Rough figures, taken from calculations and perturbed at random

{"formula": "diamond (C)", "case": "C_i defect immediately neighbouring interstitial H", "xc": "approximate HSE06", "neutral complex dissociation energy [eV]": 3.8}
{"formula": "bixbyite Sc2O3", "case": "F at a site normally held by O as a nearest neighbour of the N_O substitutional defect", "xc": "approximate HSE06", "binding energy (positive if they attract) (between neutral defects) [eV]": 3.26}
{"formula": "HfO2", "sg": "Pca21", "case": "Sr_Hf substitutional defect as a nearest neighbour of a single O vacancy", "xc": "approximate HSE06", "binding energy (positive if they attract) (Sr_Hf(-2) + v_O(-2) → Sr_Hf–v_O(-4)) [eV]": -0.1}
{"formula": "cuprite Cu2O", "case": "vacant Cu site and substitutional Cl on the O site on neighbouring sites", "xc": "approximate HSE06", "binding energy of the complex formed via Cl_O(+1) + v_Cu(-1) → Cl_O–v_Cu(0) [eV]": 1.99}
{"formula": "3C-SiC", "case": "Al on Si's site next to Al on Si's site", "xc": "approximate HSE06", "charge-conserving binding energy for Al_Si(-1) + Al_Si(-1) → Al_Si–Al_Si(-2) [eV]": -0.71}
{"formula": "diamond-cubic Ge", "sg": "Fd-3m", "case": "S on Ge's site next to interstitial O", "xc": "approximate HSE06", "fixed-charge binding energy for S_Ge(+2) + O_i(0) → S_Ge–O_i(+2) [eV]": 0.39}
{"formula": "α-Al2O3", "case": "first-neighbour pair formed by C occupying one O site and N occupying one O site", "xc": "approximate HSE06", "binding energy of the neutral pair [eV]": 2.12}
{"formula": "wurtzite GaN", "sg": "P63mc", "case": "nearest-neighbor pair of substitutional zinc on the gallium sublattice and a calcium atom occupying a gallium site", "xc": "approximate HSE06", "binding energy for E_F pinned at the conduction band's bottom [eV]": -0.38}
{"formula": "beta-Si3N4", "sg": "P63/m", "case": "C_N substitution paired with an O atom at an interstitial site", "xc": "approximate HSE06", "binding energy (positive if they attract) (C_N(-1) + O_i(0) → C_N–O_i(-1)) [eV]": 2.56}
{"formula": "bixbyite Y2O3", "case": "single Si atom replacing Y next to F on the O sublattice", "xc": "approximate HSE06", "pair binding energy at total charge 0 [eV]": 1.31}
{"formula": "crystalline InGaZnO4, with Ga and Zn ordered in rows", "case": "Sn on the Ga site next to a Zn vacancy", "xc": "approximate HSE06", "remark": "the host may rearrange around v_Zn(0)", "neutral binding energy [eV]": 2.77}
{"formula": "zinc-blende ZnTe", "case": "complex of the N-on-Te substitution and a single Al atom replacing Zn at nearest-neighbour separation", "xc": "approximate HSE06", "binding energy (positive if they attract) (between neutral defects) [eV]": 2.49}